Estimates for ideal, clean interfaces

1. orthorhombic SrNbO3(101) on rhombohedral NaErS2(10-14): ML-predicted r2SCAN+rVV10 (remark: this method failed a lab check: work of separation) interface separation energy 1.85 J m⁻²